Estimates, from a fitted model

# ML-estimated formation enthalpy per atom [eV/at.]; ML-estimated volume per atom V₀ [Å³]; ML-estimated bulk modulus [GPa]; ML-estimated highest optical phonon frequency [cm⁻¹]
I9 In1 Rb2 Te1 | -0.76, 44.2, 10, 179
Y3 Zn22 | -0.30, 16.32, 90, 254
Eu2 I1 N1 | -1.5, 26.7, 45, 288
Dy1 O4 Sb1 | -2.7, 12.74, 160, 771
Ir5 Zr1 | -0.45, 15.31, 300, 219
Mn3 S2 (R32) | -0.68, 15.62, 72, 360
Pt1 Se4 Sn1 (C2/m) | -0.40, 23.2, 43, 239
Au1 Si2 | -0.03, 17.73, 110, 435
In1 Ti1 | -0.24, 19.11, 100, 238
Ca1 O6 | -0.8, 14.09, 25, 1354
F7 Ga1 Li3 Tl1 | -2.9, 11.92, 49, 599
Bi1 La1 O6 Te1 | -2.0, 15.00, 120, 678
C6 Cd2 | 0.55, 13.97, 71, 1991
F6 K3 Nd1 | -3.5, 18.99, 34, 426
phosphorus mononitride (Fm3̄m) | 0.26, 10.45, 120, 629
Mn2 Mo4 O15 | -2.0, 15.50, 49, 963
Ag7 Cs6 P1 S9 | -0.78, 28.6, 24, 484
Cl2 Dy1 | -2.3, 25.7, 29, 268
Ge2 Rb4 Se5 | -1.1, 33.6, 18, 288
Fe5Sn3 | -0.03, 15.78, 90, 258
Ni3 Rh1 | -0.02, 11.71, 200, 266
P-1 CoPO5H3 | -1.7, 9.42, 54, 3005
Sn2 Yb1 | -0.61, 26.5, 53, 163
PdPt2 | -0.01, 14.90, 260, 210